Within ML-HSE06, amorphous Al72Mg24Si4 oxide (remark: a learned potential made the glass) is found to have a predicted gap with tail states of 5.00 eV. P42/mnm ZnF2(100) deposited on Fm-3m Mg2Si(110), coincidence cell 2 was studied in ML-r2SCAN+rVV10 with HSE06 band edges, where its valence offset (film less substrate) equals -5.12 eV. monoclinic Mg2InGa5 (Cm, No. 8) was studied in ML-r2SCAN+rVV10, where its formation energy equals -0.03 eV per atom. Within ML-r2SCAN+rVV10, monolayer GaS on TaN(100) is found to have a unrelaxed work of separation of 2.09 J/m². Within ML-r2SCAN+rVV10, monoclinic NbTcSeBr6F (Cc, No. 9) is found to have a mean electron effective mass of 8.0 electron masses. an a-Y0.7Zr0.3O1.65/4H-SiC stack was studied in ML-r2SCAN with hybrid band edges (remark: a learned potential made the glass; this method failed a lab check), where its electron barrier equals 0.16 eV. Within ML-r2SCAN, trigonal CuNb2AsS2(11-21) surface (P-3m1, No. 164) is found to have a work function of 4.61 eV. Within ML-r2SCAN, the neutral v_Ti defect in hexagonal Ti6Mo2Fe11 (P-6m2, No. 187) (Ti-rich) is found to have a formation energy of 3.09 eV.